Task: estimate the ML-r2SCAN result for a-HfSiO$_4$ covered by MoN, with 2 interfacial O atoms per nm² (remark: a learned potential made the glass; this method failed a lab check).
Answer: eWF 4.78 eV

Task: estimate the ML-HSE06 result for (H$_3$O)Ga(H$_5$O$_2$)Br$_5$·2H$_2$O in Pc.
Answer: estimated E$_{gap}$ 4.73 eV

Q: What does ML-RPBE give for the (100) surface of Pd29Se4 in P4mm?
A: The adsorption energy of atomic hydrogen at the GGA-RPBE level is -0.40 eV.

Q: What does ML-r2SCAN give for K$_2$NiF$_4$ (potassium tetrafluoronickelate(II)) in I4/mmm?
A: The r2SCAN electronic dielectric constant is 2.18.

Q: What does ML-r2SCAN give for Li$_{14}$MgSc$_7$Ga$_7$Se$_{29}$ in P2$_1$?
A: The r2SCAN electronic dielectric constant is 5.59.

Task: estimate the ML-r2SCAN result for the TaCo$_3$Al$_2$(10$\bar{1}$2) surface in P6/mmm.
Answer: work function φ 4.50 eV

Task: estimate the ML-r2SCAN result for the Y$_5$RhIn$_2$(120) surface in Pbam.
Answer: surface formation energy 1.08 J/m^2

Task: estimate the ML-RPBE result for the (110) surface of Co2FeSi in Fm-3m.
Answer: adsorption energy of atomic hydrogen at the GGA-RPBE level -0.57 eV

Q: What does ML-r2SCAN give for the Zr(TeO$_3$)$_2$(100) surface in Pa$\bar{3}$?
A: The ionisation energy is 6.73 eV.

Q: What does ML-r²SCAN, quasi-harmonic to first order give for CeFeC2 in Cc?
A: The r²SCAN orientation-averaged coefficient of linear thermal expansion at 300 K is 7.5 ppm/°C.

Q: What does ML-r2SCAN give for the Ti$_{20}$Mn$_4$Al$_5$Cu$_2$Rh(110) surface in P4/nmm?
A: The work function φ is 4.08 eV.

Q: What does ML-r2SCAN give for amorphous SiO2/HfO2 with an oxide layer of Po (remark: a learned potential made the glass; this method failed a lab check; the HfO2 is largely crystalline)?
A: The ΔV$_T$ is -0.844 V.

Q: What does ML-r²SCAN with HSE06 band edges give for a vacant Fe site ($\mathrm{Va_{Fe}}$) in Fe$_6$WO$_{12}$ in R$\bar{3}$ (remark: further charges may be stable)?
A: The (+/0) defect level above the top of the valence band is 1.11 eV.

Q: What does ML-r2SCAN give for Fe$_3$CoGe$_2$Mo in C2/m (remark: without LO-TO splitting)?
A: The highest phonon wavenumber at q = 0 (without LO–TO splitting) is 301 cm^-1.

Task: estimate the ML-r2SCAN result for Ho$_3$GaO$_6$ in Pc (remark: 4f levels left out).
Answer: estimated E$_{gap}$ 4.30 eV

Q: What does an ML model of a dielectric-dependent hybrid + SOC give for the junction between SrZr$_{0.5}$Ti$_{0.5}$O$_3$ and LaScO$_3$, strained to K$_{0.5}$Na$_{0.5}$TaO$_3$ (001) (remark: this method failed a lab check)?
A: The E$_c$(second layer) - E$_c$(first layer) is 1.83 eV.